Estimates for ideal, clean interfaces

When P6/mmm MgB2(10-11) on Im-3m Na(110) is calculated with surrogate r2SCAN+rVV10, the ideal work of separation is 1.1 J/m^2.
We ran surrogate r2SCAN+rVV10 on a film of Ti(0001) on PrMg2(110) and found that its ideal work of separation is 2.7 J/m^2.
When Ba(110) on SiO2(101) (α-cristobalite structure) is calculated with surrogate r2SCAN+rVV10 (remark: this method failed a lab check: a work of adhesion's change between two substrates), the ideal work of separation is 0.4 J/m^2.
When P63/mmc Ta4AlC3(0001) on Fd-3m MgCu2(100) is calculated with surrogate r2SCAN+rVV10, the ideal work of separation is 3.5 J/m^2.
When a film of Cu2CdSnS4(001) on CuBr(100) is calculated with surrogate r2SCAN+rVV10, the ideal work of separation is 0.8 J/m^2.
We ran surrogate r2SCAN+rVV10 on a film of RhSi(100) on BaNb4O6(001) and found that its ideal work of separation is 1.4 J/m^2.
When R-3c GaF3(01-12) on Cmc21 Si2N2O(110) is calculated with surrogate r2SCAN+rVV10, the ideal work of separation is 1.9 J/m^2.
We ran surrogate r2SCAN+rVV10 on a film of KErTe2(10-14) on RbDyO2(10-11) and found that its ideal work of separation is 0.5 J/m^2.
When Sr(001) on litharge-structured PbO(001) is calculated with surrogate r2SCAN+rVV10 (remark: this method failed a lab check: a work of adhesion's change between two substrates), the ideal work of separation is 0.4 J/m^2.
When Li(110) on MoC(10−10) (tungsten carbide structure) is calculated with surrogate r2SCAN+rVV10 (remark: this method has passed no lab check, and failed one on pairs that react), the ideal work of separation is 3 J/m^2.
When a film of SrPd5(10-10) on BeAl2O4(100) is calculated with surrogate r2SCAN+rVV10 (remark: this method failed a lab check: work of separation), the ideal work of separation is 2.2 J/m^2.
We ran surrogate r2SCAN+rVV10 on a film of MoGe2(001) on TiRu(110) and found that its ideal work of separation is 3.8 J/m^2.